Wherever a method is named below, the value is a machine-learned estimate of what it would give, not a calculation or measurement. Some random noise has been added.

The value we adopt for the surrogate HSE06 neutral-pair binding energy of one Ag atom in an interstitial position with Fe at an interstitial site as its nearest neighbour in Si is about 0.6 eV.
Surrogate r2SCAN+rVV10 predicts the work of adhesion (energy per area to part the interface into relaxed surfaces, leaving the impurity where the energy is lower) for Bi(0001) in contact with TiSi2(010) (C49 structure) across an interface containing C at a dose of 1.1e15 cm^-2 (remark: this method has passed no lab check, and failed one on pairs that react) to be 0.3 J/m².
With surrogate HSE06, the stepwise interstitial binding energy for the Ni interstitial bound to a vacancy whose nearest neighbours include four C in germanium (remark: all defects neutral) is 1.9 eV.
The predicted binding energy (neutral pair relative to its separate neutral parts, positive if bound) for Cd occupying one C site and the Br-on-C substitution on neighbouring sites in diamond, using surrogate HSE06, is 4.46 eV.
For a pair of adjacent defects in wurtzite ZnO comprising one Nb atom in place of a host Zn atom and substitutional P on the O site, the neutral-pair binding energy at the surrogate HSE06 level of theory is 2.5 eV.
If you need the neutral binding energy (referenced to the two isolated neutral defects, positive if pairing is favoured) for the first-neighbour pair formed by Bi occupying one O site and one Mg atom in place of a host Sc atom in Sc2O3 (Ia-3), surrogate HSE06 gives 1.6 eV.
Density functional theory with surrogate HSE06 puts the pair binding energy (energy of the isolated neutral defects minus that of the neutral pair) for a single Ta interstitial in the first coordination shell of the F-on-O substitution in TiO2 (P42/mnm) at -0.72 eV.
[surrogate HSE06] The association energy (energy released on pairing, with all species neutral) for the W monovacancy paired with substitutional Au on the W site at nearest-neighbour distance in bulk 2H-WSe2 is about 0.1 eV.
The surrogate HSE06 result for the binding energy (cost of moving the two defects far apart, all species neutral) of the nearest-neighbour configuration of the Ru interstitial and Ca occupying one Si site in SiGe, ordered as zinc blende (the real alloy is random) is 1.93 eV.
At the surrogate HSE06 level, the complex binding energy (sum of the two neutral formation energies minus that of the neutral pair) for a vacant Ge site as a nearest neighbour of a single Mn atom replacing Ge in germanium is 1.3 eV.
